Estimates for ideal, clean interfaces

LaZn(110) on top of Cu3Au(111) was studied in ML-estimated r2SCAN+rVV10, where its work per unit area to separate the interface into two free surfaces equals 2.51 J/m².
Within ML-estimated r2SCAN+rVV10, Cu(111) on top of Bi2Te2Se(0001) (remark: this method failed a lab check: work of separation) is found to have a work per unit area to separate the interface into two free surfaces of 0.99 J/m².
Within ML-estimated r2SCAN+rVV10, Im-3m Mo(100) on I4/mmm Ba2ZrS4(001) (remark: this method failed a lab check: work of separation) is found to have a work per unit area to separate the interface into two free surfaces of 1.63 J/m².
Within ML-estimated r2SCAN+rVV10, MgSiN2(100) on top of SnO2(100) is found to have a work per unit area to separate the interface into two free surfaces of 2.72 J/m².
Within ML-estimated r2SCAN+rVV10, V3B2(110) on top of NiS(11-20) is found to have a work per unit area to separate the interface into two free surfaces of 4.79 J/m².
Within ML-estimated r2SCAN+rVV10, Ir3Ge7(110) on top of TiRe(110) is found to have a work per unit area to separate the interface into two free surfaces of 4.26 J/m².
Pm-3m ScPt(110) on Ibam SiS2(100) was studied in ML-estimated r2SCAN+rVV10 (remark: this method failed a lab check: work of separation), where its work per unit area to separate the interface into two free surfaces equals 0.47 J/m².
Ba2Nb5O9(001) on top of KSmS2(10-14) was studied in ML-estimated r2SCAN+rVV10 (remark: this method failed a lab check: work of separation), where its work per unit area to separate the interface into two free surfaces equals 1.28 J/m².
TiSi2(010) [Cmcm] on top of Pd(110) was studied in ML-estimated r2SCAN+rVV10, where its work per unit area to separate the interface into two free surfaces equals 4.42 J/m².
Within ML-estimated r2SCAN+rVV10, InTe(110) on top of V(110) is found to have a work per unit area to separate the interface into two free surfaces of 2.35 J/m².
TaO2(100) on top of W5Si3(100) was studied in ML-estimated r2SCAN+rVV10, where its work per unit area to separate the interface into two free surfaces equals 1.56 J/m².
Within ML-estimated r2SCAN+rVV10, tetragonal BaTiO3(110) on top of Al2TiO5(010) is found to have a work per unit area to separate the interface into two free surfaces of 1.37 J/m².
Fd-3m Ti2C(111) on P-3m1 La2O2Se(0001) was studied in ML-estimated r2SCAN+rVV10 (remark: this method failed a lab check: work of separation), where its work per unit area to separate the interface into two free surfaces equals 2.17 J/m².
Within ML-estimated r2SCAN+rVV10, TaB2(0001) on top of LaMg3(111) is found to have a work per unit area to separate the interface into two free surfaces of 3.77 J/m².
TbMg(100) on top of Zn(10-10) was studied in ML-estimated r2SCAN+rVV10, where its work per unit area to separate the interface into two free surfaces equals 2.31 J/m².
Within ML-estimated r2SCAN+rVV10, Ibam Ti6Ge5(110) on Fm-3m Ag(111) is found to have a work per unit area to separate the interface into two free surfaces of 2.33 J/m².